Machine-learning estimates, not calculations

orthorhombic Ru5Si3(110)/cubic SrTiO3(110) interface | surrogate r2SCAN+rVV10 (remark: this method failed a lab check: work of separation) | interfacial work of separation: 1.77 J/m^2
Cd(0001) bonded to Ta-terminated TaB2(0001) | surrogate r2SCAN+rVV10 (remark: this method has passed no lab check, and failed one on pairs that react) | interfacial work of separation: 3.08 J/m^2
cubic YMg(100)/cubic ScPt3(100) interface | surrogate r2SCAN+rVV10 | interfacial work of separation: 4.47 J/m^2
hexagonal PtSb(10-11)/cubic CdTe(100) interface | surrogate r2SCAN+rVV10 (remark: this method failed a lab check: work of separation) | interfacial work of separation: 0.96 J/m^2